Formula	Theory	Remark	Mass per unit volume [g/cm³]
Ga0.5Ti0.5O1.75 glass	ML-r2SCAN+rVV10	a learned potential made the glass	4.48
As44S38Se18 glass	ML-r2SCAN+rVV10	a learned potential made the glass	3.62
Ge25P8Se67 glass	ML-r2SCAN+rVV10	a learned potential made the glass	4.01
glassy Al82Zr18	ML-r2SCAN	a learned potential made the glass	4.07
amorphous Ge94Al6 oxide	ML-r2SCAN+rVV10	a learned potential made the glass	3.56
glassy Fe56Nb27Si17	ML-r2SCAN	a learned potential made the glass	7.49
Ta0.43Te0.35Ti0.22O2.215 glass	ML-r2SCAN+rVV10	a learned potential made the glass	6.15
glassy Fe64Nb18P18	ML-r2SCAN	a learned potential made the glass	7.45
Si0.51B0.49OxNy glass (N/(N+O) = 0.35)	ML-r2SCAN+rVV10	a learned potential made the glass	2.22
Nb0.72Hf0.16Ta0.12O2.42 glass	ML-r2SCAN+rVV10	a learned potential made the glass	5.21
Ti0.51Sr0.49OxNy glass (N/(N+O) = 0.29)	ML-r2SCAN+rVV10	a learned potential made the glass	4.20
Ge50In20Se21Te9 glass	ML-r2SCAN+rVV10	a learned potential made the glass	5.50
K54Sb10Se36 glass	ML-r2SCAN+rVV10	a learned potential made the glass	3.99
amorphous Al58Zn28Ge14 oxide	ML-r2SCAN+rVV10	a learned potential made the glass	3.95
Hf0.65Y0.17B0.13Zr0.05O1.85 glass	ML-r2SCAN+rVV10	a learned potential made the glass	7.89
Ge11In15Se74 glass	ML-r2SCAN+rVV10	a learned potential made the glass	4.72
La0.69Hf0.31OxNy glass (N/(N+O) = 0.08)	ML-r2SCAN+rVV10	a learned potential made the glass	7.14
glassy B12Cr29Nb55Si4	ML-r2SCAN	a learned potential made the glass	7.47
Al0.71Ti0.15Sr0.14OxNy glass (N/(N+O) = 0.46)	ML-r2SCAN+rVV10	a learned potential made the glass	3.48
glassy La14Mg64Ni12P10	ML-r2SCAN	a learned potential made the glass	3.25
Ge18Se8Sr3Te71 glass	ML-r2SCAN+rVV10	a learned potential made the glass	5.35
glassy B13Co59P17W11	ML-r2SCAN	a learned potential made the glass	9.57
Ba10S35Se55 glass	ML-r2SCAN+rVV10	a learned potential made the glass	3.80
amorphous N68Si32 oxide	ML-r2SCAN+rVV10	a learned potential made the glass	2.99